Learned estimates of DFT results for known or invented materials (not first-principles results):

compound	space group	case	functional	remark	result
Te2O5(100)/MgB9N(0001) junction	-	-	ML-r2SCAN+rVV10 with HSE06 band edges	-	band offset VBM(Te2O5) − VBM(MgB9N) -1.76 eV
Fe(110) on rock salt-type NaCl(001)	-	-	ML-r2SCAN+rVV10	this method failed a lab check	work of separation W_sep 0.47 J/m2
La8Cu9Sn2Pd7	P1, No. 1	-	ML-r2SCAN	-	bulk modulus 81 GPa
ZrAl3 deposited on Ga2AsP(001)	-	-	ML-r2SCAN with HSE06 band edges	this method failed a lab check	Schottky barrier Φ_n 0.89 eV
Pb(111) on scheelite-type PbWO4(101)	-	-	ML-r2SCAN+rVV10 with HSE06 band edges	-	Schottky barrier Φ_n 1.77 eV
Sr2GeSe4(100)/cubic HfO2(110) junction	-	-	ML-r2SCAN+rVV10 with HSE06 band edges	-	band offset VBM(Sr2GeSe4) − VBM(HfO2) 1.21 eV
La6Y9Zn40Pd5	Pnma, No. 62	-	ML-r2SCAN	-	ω_p 2.28 eV
La3Zn2Ge3	Cmcm	-	ML-r2SCAN	-	predicted E_gap 0.00 eV
La11Cr4ThN20	P2/m, No. 10	-	ML-r2SCAN	-	bulk modulus 133 GPa
Pr2ZnSb4	P-4m2, No. 115	-	ML-r2SCAN	-	ω_p 4.37 eV
MgTe2O4	I4_1/a, No. 88	(101) surface	ML-r2SCAN+U	-	surface energy γ 0.41 J/m2
Ti3AlC2 deposited on H-terminated diamond(110)	-	-	ML-r2SCAN	-	interface energy E_int 0.03 J/m2